Estimates for ideal, clean interfaces

ML-predicted r²SCAN+rVV10 run on tetragonal AgAlS₂(101)/tetragonal Ba₄Sb₂O(001) stack finished: work of separation = 1.07 J/m2
ML-predicted r²SCAN+rVV10 run on hexagonal V₂AlC(0001)/rhombohedral Ca₂AsI(101̄1) stack (remark: this method failed a lab check: work of separation) finished: work of separation = 1.41 J/m2
ML-predicted r²SCAN+rVV10 run on Pm-3m NbRh3(110) on P-4m2 AlGaAs2(100) [zincblende (110)] (remark: this method failed a lab check: work of separation) finished: work of separation = 3.54 J/m2
ML-predicted r²SCAN+rVV10 run on scheelite-type SrZnF₄(001)/cubic IrP₃(100) stack finished: work of separation = 0.48 J/m2
ML-predicted r²SCAN+rVV10 run on C2/m NbAs2(001) on C2/m Ni3Sn4(100) finished: work of separation = 2.67 J/m2
ML-predicted r²SCAN+rVV10 run on Rh(001) on WO2(100) (tugarinovite structure) (remark: this method has passed no lab check, and failed one on pairs that react) finished: work of separation = 2.41 J/m2
ML-predicted r²SCAN+rVV10 run on hexagonal PtSn(101̄0)/trigonal BeF₂(011̄1) stack (remark: this method failed a lab check: work of separation) finished: work of separation = 0.46 J/m2
ML-predicted r²SCAN+rVV10 run on hexagonal TaB₂(101̄1)/cubic ScSb(100) stack finished: work of separation = 1.57 J/m2
ML-predicted r²SCAN+rVV10 run on wurtzite-derived Zn₂PN₃(100)/tetragonal BaCu₂O₂(100) stack finished: work of separation = 1.62 J/m2
ML-predicted r²SCAN+rVV10 run on Pm-3m SmRh(111) on Cmcm Zr3AlN(001) finished: work of separation = 3.35 J/m2
ML-predicted r²SCAN+rVV10 run on β-DyH₂(111)/orthorhombic Nb₅B₆(010) stack finished: work of separation = 2.65 J/m2
ML-predicted r²SCAN+rVV10 run on P2/c ZnWO4(110) on I4/mmm Bi2O2Te(101) finished: work of separation = 0.79 J/m2
ML-predicted r²SCAN+rVV10 run on trigonal Sb₂Te(0001)/trigonal TiSe₂(0001) stack finished: work of separation = 0.32 J/m2
ML-predicted r²SCAN+rVV10 run on hexagonal YSi₂(101̄0)/orthorhombic Cu₂GeTe₃(010) stack finished: work of separation = 0.87 J/m2
ML-predicted r²SCAN+rVV10 run on face-centered cubic Au(100)/AlB2-type ThNi₂(0001) stack finished: work of separation = 3.24 J/m2
ML-predicted r²SCAN+rVV10 run on cubic GaP(100)/tetragonal Cu₂ZnSnSe₄(100) stack finished: work of separation = 2.01 J/m2